A fitted model's guesses for known or invented materials:

Task: estimate the ML-r²SCAN result for Na4Sc in I4/mmm.
Answer: shear modulus 5.0 GPa

Q: What does ML-r2SCAN+rVV10 give for CoGaS5Ta in C2/m?
A: The shear modulus is 23.2 GPa.

Task: estimate the ML-r²SCAN result for CaMg3Rh in P2_1/m.
Answer: shear modulus 19.9 GPa

Q: What does ML-r²SCAN give for CoDy3Si2 in Pnma?
A: The shear modulus is 46.0 GPa.